Machine-learning estimates, not calculations

Formula, Case, Theory, Result
monoclinic HfO2, Hf at a site normally held by O adjacent to Sn substituting for Hf, ML-HSE06, binding energy (positive if they attract) (Hf_O(+6) + Sn_Hf(0) → Hf_O–Sn_Hf(+6)) 0.48 eV
bixbyite In2O3, C on O's site next to S on O's site, surrogate HSE06, binding energy (positive if they attract) (C_O(+2) + S_O(0) → C_O–S_O(+2)) 0.86 eV